Wherever a method is named below, the value is a machine-learned estimate of what it would give, not a calculation or measurement. Some random noise has been added.

The ML-estimated r2SCAN+rVV10 data give the relaxed adhesion energy (work per area to split the interface, minimized over which surface keeps the impurity) for Pb(111)/Nb-ended aluminium diboride-type NbB2(0001) with 8.0e14 B atoms per square centimetre between film and substrate (remark: this method has passed no lab check, and failed one on pairs that react) as 1.9 J/m².
Note that the ML-estimated r2SCAN relaxed film-substrate work of separation for an interface holding B at a dose of 1.4e15 cm^-2 between Pb(111) and Si-ended caesium chloride-type RuSi(111) (remark: not checked against measurements) is 0.5 J/m2.
With exchange and correlation described by ML-estimated HSE06, the overall binding energy for a vacancy whose nearest neighbours include three Mg and one Sb in Si (Fd-3m) (remark: all defects neutral) is 6.6 eV.
Q: What is the ML-estimated HSE06 neutral binding energy (referenced to the two isolated neutral defects, positive if pairing is favoured) for SiGe, ordered as zinc blende (the real alloy is random) containing an interstitial Cu atom and the Au_i defect as nearest neighbours? A: about 1.1 eV.
The relaxed adhesion energy (work per area to split the interface, minimized over which surface keeps the impurity) for an interface holding Cl at 0.81 monolayer coverage between Pt3Sn(111) and S-ended 211 MAX-type Ti2SC(0001) (remark: this method has passed no lab check, and failed one on pairs that react), according to ML-estimated r2SCAN+rVV10, is 0.6 J/m2.
The ML-estimated r2SCAN+rVV10 prediction for the work of separation of the Ag(111)-on-IrO2(100) (rutile structure) interface carrying 2.8 atoms/nm² of F (remark: this method has passed no lab check, and failed one on pairs that react) is 2.1 J/m2.
Next is the N-on-O substitution with Nb at a site normally held by Cu as its nearest neighbour in cuprite Cu2O, where ML-estimated HSE06 puts the pairing energy (isolated neutral defects minus neutral pair, positive if bound) at about 1.4 eV.
The ML-estimated r2SCAN prediction for the dopant segregation energy of an interstitial H atom at the boundary between Si(001) and a film of Sr (fcc) (remark: an idealized interface) is about -1.7 eV.
The ML-estimated r2SCAN work of separation (relaxed separated slabs minus the joined interface, per unit area, with the impurity on its preferred side) for Au(111) on RuO2(101) (rutile structure) with 8.2 atoms/nm² of F trapped beneath the film (remark: not checked against measurements) is 0.8 J/m2.
ML-estimated r2SCAN+rVV10 puts the work of separation (relaxed, with the impurity staying on whichever surface gives the lower energy) for corundum-type In2O3(0001) covered first with S at 0.85 monolayer coverage and then with Ir(111) (remark: this method failed a lab check: a work of adhesion's change between two substrates) at 0.77 J/m2.
